crystal; symmetry; system; theory; remark; result
Zr8Cu3Zn; P4/mmm; -; ML-DFT (r2SCAN); -; reflectivity for light of wavelength 633 nm 57 %
Sr2HfS4; P-3; Li on S's site; ML-hybrid DFT (HSE06); further charges may be stable; (0/−) charge transition level below the CBM 0.2 eV
BaMg2Bi2; P-3m1; oxygen substituting for bismuth, in the growth environment that most promotes this defect; ML-r2SCAN+rVV10 with HSE06 band edges; further charges may be stable; charge-state -1 formation energy (E_F at the VB maximum) 3.9 eV
Zr3Co2Zn; P4/mmm; -; ML-DFT (r2SCAN); -; (ρλ)_max (worst transport axis) 41 ×10⁻¹⁶ Ω m²
Zn2Al2O5; P21; -; ML-r2SCAN with spin–orbit coupling; -; energy separation of the spin-split conduction bands 0 meV
BiCdIn2O6; R3; -; ML-DFT (r2SCAN); -; imaginary part of the dielectric constant due to interband transitions at 1 eV 0.22
Ca6N3H2Br; P-3m1; -; ML-DFT (r2SCAN); -; m*_DOS (electrons) 3 mₑ
TlSb4Te3Se4; P1; -; ML-r2SCAN+rVV10; -; estimated logarithmic volume derivative of the minimum direct bandgap 2.2 eV
SmMoO4Cl; Pm; -; ML-DFT (r2SCAN); -; zero-point energy 62 meV per atom
Cs2NiN2; Cmcm; -; ML-r2SCAN+rVV10; -; mean atomic volume 25 Å3/atom
Ba8Mg2Sc4TiPd9; P1; -; ML-DFT (r2SCAN); -; ratio of absorption cross-section to particle volume for a small sphere suspended in water at wavelengths of 400 to 700 nm 25 μm²/μm³
MgGa2SnAs4; I-42m; -; ML-DFT (r2SCAN); -; highest piezoelectric harvester figure of merit 0.1 GPa